{"compound": "Ba4SrMg4ZnPt", "space_group": "P4/mmm", "method": "ML-r2SCAN", "volume-normalized absorption cross section of a small nanosphere in water (400–700 nm) [μm²/μm³]": 33.8}
{"compound": "HoIrGeP", "space_group": "P4/nmm", "method": "ML-r2SCAN", "volume-normalized absorption cross section of a small nanosphere in water (400–700 nm) [μm²/μm³]": 11.7}